Estimates for ideal, clean interfaces

We ran estimated r2SCAN+rVV10 on an orthorhombic CrB4(100)/orthorhombic PrScO3(001) junction (remark: this method failed a lab check: work of separation) and found that its work of interfacial separation is 2.31 J m⁻².

When a hexagonal NbAu2(10-10)/rhombohedral Sr2NI(0001) junction is calculated with estimated r2SCAN+rVV10 (remark: this method failed a lab check: work of separation), the work of interfacial separation is 0.74 J m⁻².

We ran estimated r2SCAN+rVV10 on a hexagonal MoS2(0001)/rhombohedral Ba3As2O8(0001) junction and found that its work of interfacial separation is 0.34 J m⁻².

We ran estimated r2SCAN+rVV10 on R-3m RbYS2(11-20) on R-3 CaMgC2O6(10-14) and found that its work of interfacial separation is 0.55 J m⁻².

When Pm-3m ScAl3(111) on P-3m1 Ti2O(10-10) is calculated with estimated r2SCAN+rVV10, the work of interfacial separation is 3.82 J m⁻².

We ran estimated r2SCAN+rVV10 on a cubic V(111)/hexagonal Dy(10-10) junction and found that its work of interfacial separation is 3.22 J m⁻².

We ran estimated r2SCAN+rVV10 on Pm-3m YZn(110) on P6/mmm VB2(10-12) and found that its work of interfacial separation is 3.57 J m⁻².

When Nb(110) on W2C(101) (ζ-Fe2N structure) is calculated with estimated r2SCAN+rVV10 (remark: this method has passed no lab check, and failed one on pairs that react), the work of separation (WoS) is 4.74 J m⁻².

When Pm-3m TaIr3(100) on Fm-3m LiI(100) is calculated with estimated r2SCAN+rVV10 (remark: this method failed a lab check: work of separation), the work of interfacial separation is 0.94 J m⁻².

We ran estimated r2SCAN+rVV10 on Ir(001) on Sr-ended SrHfO3(010) (orthorhombic perovskite structure) (remark: this method failed a lab check: a work of adhesion's change between two substrates) and found that its work of separation (WoS) is 1.32 J m⁻².

We ran estimated r2SCAN+rVV10 on a hexagonal TiB2(10-12)/trigonal PbSb2O6(11-20) junction (remark: this method failed a lab check: work of separation) and found that its work of interfacial separation is 3.67 J m⁻².

We ran estimated r2SCAN+rVV10 on an orthorhombic BaPd(010)/orthorhombic KO(110) junction (remark: this method failed a lab check: work of separation) and found that its work of interfacial separation is 0.75 J m⁻².

When an orthorhombic ZrGe2(001)/monoclinic Al2O3(100) junction is calculated with estimated r2SCAN+rVV10 (remark: this method failed a lab check: work of separation), the work of interfacial separation is 0.45 J m⁻².

When a cubic NbC(100)/tetragonal Nb4N5(001) junction is calculated with estimated r2SCAN+rVV10, the work of interfacial separation is 3.33 J m⁻².

When a cubic Ag(100)/monoclinic Gd3BiO3(100) junction is calculated with estimated r2SCAN+rVV10 (remark: this method failed a lab check: work of separation), the work of interfacial separation is 1.16 J m⁻².

When a tetragonal MgGeAs2(001)/orthorhombic In4Se3(010) junction is calculated with estimated r2SCAN+rVV10, the work of interfacial separation is 0.49 J m⁻².

When Fm-3m NdS(100) on R-3m PdCoO2(01-15) is calculated with estimated r2SCAN+rVV10, the work of interfacial separation is 2.81 J m⁻².

When a hexagonal Cr2AlC(0001)/cubic TiRu(111) junction is calculated with estimated r2SCAN+rVV10, the work of interfacial separation is 4.73 J m⁻².

We ran estimated r2SCAN+rVV10 on Rh(111) on HfSi(210) (FeB structure) (remark: this method has passed no lab check, and failed one on pairs that react) and found that its work of separation (WoS) is 4.6 J m⁻².

When a cubic Fe3Si(110)/cubic Al(110) junction is calculated with estimated r2SCAN+rVV10, the work of interfacial separation is 3.14 J m⁻².

When a cubic TlCl(110)/rhombohedral Bi2Te2S(0001) junction is calculated with estimated r2SCAN+rVV10, the work of interfacial separation is 0.3 J m⁻².

When a cubic Mo(111)/rhombohedral Cr2O3(0001) junction is calculated with estimated r2SCAN+rVV10 (remark: this method failed a lab check: work of separation), the work of interfacial separation is 2.97 J m⁻².

We ran estimated r2SCAN+rVV10 on a hexagonal Os(0001)/orthorhombic Mo2C(111) junction and found that its work of interfacial separation is 4.74 J m⁻².

When a hexagonal TaSi2(10-10)/cubic GaAs(110) junction is calculated with estimated r2SCAN+rVV10 (remark: this method failed a lab check: work of separation), the work of interfacial separation is 1.77 J m⁻².

We ran estimated r2SCAN+rVV10 on a hexagonal NbAu2(10-10)/orthorhombic Cu3Sn(100) junction and found that its work of interfacial separation is 3.49 J m⁻².

We ran estimated r2SCAN+rVV10 on Ibam V6Si5(011) on P4/mmm MnPd(110) and found that its work of interfacial separation is 3.42 J m⁻².

When a hexagonal LaGa2(10-12)/cubic PbSe(100) junction is calculated with estimated r2SCAN+rVV10 (remark: this method failed a lab check: work of separation), the work of interfacial separation is 1.53 J m⁻².

When a rhombohedral Ni3C(10-14)/tetragonal Mn2Au(103) junction is calculated with estimated r2SCAN+rVV10, the work of interfacial separation is 3.38 J m⁻².

When a rhombohedral GaF3(01-12)/monoclinic Al2Ge2O7(11-1) junction is calculated with estimated r2SCAN+rVV10, the work of interfacial separation is 0.88 J m⁻².

We ran estimated r2SCAN+rVV10 on a rhombohedral Zr3O(0001)/tetragonal Mo5Ge3(101) junction and found that its work of interfacial separation is 4.23 J m⁻².

We ran estimated r2SCAN+rVV10 on TiAl(101) on NaTaO3(120) (remark: this method failed a lab check: a work of adhesion's change between two substrates) and found that its work of separation (WoS) is 1.63 J m⁻².

We ran estimated r2SCAN+rVV10 on a cubic TiIr3(110)/hexagonal CuScO2(11-20) junction (remark: this method failed a lab check: work of separation) and found that its work of interfacial separation is 2.17 J m⁻².